{"formula": "P63/mmc MoS2(0001) on P42/mnm GeO2(100)", "xc": "ML-r²SCAN+rVV10", "remark": "this method failed a lab check", "work of separation [J/m²]": 0.28}
{"formula": "cubic ZnSe (110) on a tetragonal ZnSnAs2 (110) substrate", "xc": "ML-r²SCAN+rVV10", "remark": "this method failed a lab check", "work of separation [J/m²]": 1.27}
{"formula": "rhombohedral Al2O3 (01-12) on a trigonal Ho2O2Se (0001) substrate", "xc": "ML-r²SCAN+rVV10", "remark": "this method failed a lab check", "work of separation [J/m²]": 1.85}
{"formula": "trigonal Rb2PtC2 (10-10) on a tetragonal Na2HgO2 (001) substrate", "xc": "ML-r²SCAN+rVV10", "remark": "this method failed a lab check", "work of separation [J/m²]": 0.31}
{"formula": "tetragonal AgAlS2 (101) on a tetragonal Ga2AsP (100) [zincblende (110)] substrate", "xc": "ML-r²SCAN+rVV10", "remark": "this method failed a lab check", "work of separation [J/m²]": 0.78}
{"formula": "fcc Cu (100) on an orthorhombic Zn2SnO4 (010) [spinel (110)] substrate", "xc": "ML-r²SCAN+rVV10", "remark": "this method failed a lab check", "work of separation [J/m²]": 2.05}
{"formula": "tetragonal BaWO4 (101) on a rhombohedral Ge4As2Te7 (0001) substrate", "xc": "ML-r²SCAN+rVV10", "remark": "this method failed a lab check", "work of separation [J/m²]": 0.28}
{"formula": "cubic BeS (110) on a hexagonal Nb3Se4 (10-10) substrate", "xc": "ML-r²SCAN+rVV10", "remark": "this method failed a lab check", "work of separation [J/m²]": 0.72}
{"formula": "tetragonal TiAl (110) on an orthorhombic OsAs2 (101) substrate", "xc": "ML-r²SCAN+rVV10", "remark": "this method failed a lab check", "work of separation [J/m²]": 3.44}
{"formula": "cubic BaO (100) on a rhombohedral LaAlO3 (01-12) substrate, coincidence cell 3", "xc": "ML-r²SCAN+rVV10", "remark": "this method failed a lab check", "work of separation [J/m²]": 1.10}
{"formula": "Pmc21 AlGaN2(010) [wurtzite (10-10)] on Fm-3m Cu(111), fit 2", "xc": "ML-r²SCAN+rVV10", "remark": "this method failed a lab check", "work of separation [J/m²]": 2.27}
{"formula": "orthorhombic PtO2 (010) on a tetragonal La2Pd2O5 (110) substrate", "xc": "ML-r²SCAN+rVV10", "remark": "this method failed a lab check", "work of separation [J/m²]": 1.88}
{"formula": "fcc Au (111) on an orthorhombic AgCuS (100) substrate", "xc": "ML-r²SCAN+rVV10", "remark": "this method failed a lab check", "work of separation [J/m²]": 1.31}
{"formula": "orthorhombic AuSn4 (010) on a β′-TaRu (111) substrate", "xc": "ML-r²SCAN+rVV10", "remark": "this method failed a lab check", "work of separation [J/m²]": 3.09}
{"formula": "Fm-3m Pt(100) on P-62m Pt2Ge(10-11), fit 2", "xc": "ML-r²SCAN+rVV10", "remark": "this method failed a lab check", "work of separation [J/m²]": 3.74}
{"formula": "cubic NbRuSb (110) on a rutile RuO2 (100) substrate", "xc": "ML-r²SCAN+rVV10", "remark": "this method failed a lab check", "work of separation [J/m²]": 3.10}
{"formula": "Fd-3m MgCu2(110) on I-4 Cu2ZnSnS4(100)", "xc": "ML-r²SCAN+rVV10", "remark": "this method failed a lab check", "work of separation [J/m²]": 1.98}
{"formula": "Fm-3m HfN(100) on P63/mmc Cr2AlC(0001)", "xc": "ML-r²SCAN+rVV10", "remark": "this method failed a lab check", "work of separation [J/m²]": 3.27}
{"formula": "tetragonal CuInSe2 (110) on an orthorhombic ZnGeN2 (010) substrate", "xc": "ML-r²SCAN+rVV10", "remark": "this method failed a lab check", "work of separation [J/m²]": 1.06}
{"formula": "NiAs-type RhTe (10-10) on a hexagonal Na3As (10-10) substrate, coincidence cell 2", "xc": "ML-r²SCAN+rVV10", "remark": "this method failed a lab check", "work of separation [J/m²]": 0.66}
{"formula": "cubic SrF2 (111) on a TiSi2 (010) [Fddd] substrate, coincidence cell 2", "xc": "ML-r²SCAN+rVV10", "remark": "this method failed a lab check", "work of separation [J/m²]": 0.76}
{"formula": "tetragonal Ti5Te4 (100) on a tetragonal Bi2O2Se (112) substrate", "xc": "ML-r²SCAN+rVV10", "remark": "this method failed a lab check", "work of separation [J/m²]": 0.63}
{"formula": "F-43m AlP(111)A on I-42d CuBSe2(101)", "xc": "ML-r²SCAN+rVV10", "remark": "this method failed a lab check", "work of separation [J/m²]": 1.44}
{"formula": "P63/mmc Ti2AlC(0001) on Fd-3m NdPt2(100)", "xc": "ML-r²SCAN+rVV10", "remark": "this method failed a lab check", "work of separation [J/m²]": 3.85}
{"formula": "cubic CaTe (100) on a cubic Si (100) substrate", "xc": "ML-r²SCAN+rVV10", "remark": "this method failed a lab check", "work of separation [J/m²]": 0.79}
{"formula": "Fm-3m BaTe(100) on P-3m1 TiS2(0001)", "xc": "ML-r²SCAN+rVV10", "remark": "this method failed a lab check", "work of separation [J/m²]": 0.45}
{"formula": "I4/mmm WSi2(101) on Pna21 ZnSiN2(010)", "xc": "ML-r²SCAN+rVV10", "remark": "this method failed a lab check", "work of separation [J/m²]": 2.15}
{"formula": "cubic CdS (111)B on a triclinic HfZrO4 (001) [baddeleyite (001)] substrate", "xc": "ML-r²SCAN+rVV10", "remark": "this method failed a lab check", "work of separation [J/m²]": 0.91}
{"formula": "cubic AgCl (100) on an α-BiNbO4 (010) substrate", "xc": "ML-r²SCAN+rVV10", "remark": "this method failed a lab check", "work of separation [J/m²]": 0.59}
{"formula": "tetragonal Mo5Ge3 (101) on a tetragonal Fe2B (001) substrate", "xc": "ML-r²SCAN+rVV10", "remark": "this method failed a lab check", "work of separation [J/m²]": 4.35}
{"formula": "I-42d AgAlTe2(101) on Pm-3m BaSnO3(100)", "xc": "ML-r²SCAN+rVV10", "remark": "this method failed a lab check", "work of separation [J/m²]": 1.14}
{"formula": "P63/mmc Ru(0001) on Pm-3m K3AuO(100), fit 2", "xc": "ML-r²SCAN+rVV10", "remark": "this method failed a lab check", "work of separation [J/m²]": 1.12}